lithium aluminate (100)–lithium(110) interface
functional: ML-r2SCAN+rVV10
remark: this method failed a lab check
interfacial work of separation: 0.53 J/m2

Ru3Ta deposited on a-SiO2
functional: ML-r²SCAN
remark: a learned potential made the glass
rigid work of separation: 1.16 J/m2

YMoO4 (space group P-1)
functional: ML-r²SCAN
electron effective mass: 3.6 m0

tetragonal Li3Pa2TiSe6 (space group P422)
functional: ML-HSE
estimated band gap: 0.26 eV